These calculated values have been blurred a little, so none is exact

tetragonal ZrO2 (space group P42/nmc), interstitial Al (Al_i) diffusion, +3 charge state by approximate r2SCAN (remark: 1 of the search's elastic bands or relaxations gave no result, which could hide a lower path; The r2SCAN search in 96 sites also met a path whose top is at only about 2.1 eV) => migration barrier in the (0 0 1) plane 3.12 eV
monoclinic HfO2 (space group P21/c), S on O's site next to interstitial F by approximate HSE06 (remark: S_O–F_i can rearrange into a lower defect; the host may rearrange around F_i(0); F_i can rearrange into a lower defect) => E_b (positive = bound) for neutral pair from neutral constituents 1.83 eV
wurtzite AlN (space group P63mc), O-B pair (O_N–B_Al) by approximate HSE06 => E_b (positive = bound) for B_Al (q = 0) + O_N (q = +1) ⇌ (B_Al-O_N) (q = +1) 0.92 eV
quartz (SiO2) (space group P3221), C-Al pair (C_O–Al_Si) by approximate HSE06 (remark: Al_Si–C_O(-1) is lower with its parts further apart) => E_b (positive = bound) for Al_Si (q = -1) + C_O (q = 0) ⇌ (Al_Si-C_O) (q = -1) -0.6 eV
α-Al2O3, Hf-C pair (Hf_Al–C_O) by approximate HSE06 => E(+3/+2) - E_VBM 2.41 eV
wurtzite GaN, Ca-B pair (Ca_Ga–B_Ga) by approximate HSE06 => E_b (positive = bound) for B_Ga (q = 0) + Ca_Ga (q = -1) ⇌ (B_Ga-Ca_Ga) (q = -1) 0.44 eV
zinc-blende GaAs (space group F-43m), Vac_Ga-mediated Fe_Ga diffusion, -3 charge state, unpaired electrons: 5 by approximate HSE06 => ΔE_m for 3D migration 1.93 eV
4H-SiC, O-O pair (O_i–O_C) by approximate HSE06 => E_b (positive = bound) for neutral pair from neutral constituents 4.42 eV
ordered Hf0.5Zr0.5O2 (space group Pc), Y-N pair (Y_Hf–N_O), alloy in an ordered configuration by approximate HSE06 (remark: N_O–Y_Hf(+1) is lower with its parts further apart) => E(+1/0) - E_VBM 1.79 eV
monoclinic Ga2O3, Ga-Al pair (Ga_i–Al_Ga) by approximate HSE06 => E_b (positive = bound) for E_F = E_v + E_g/2 -0.13 eV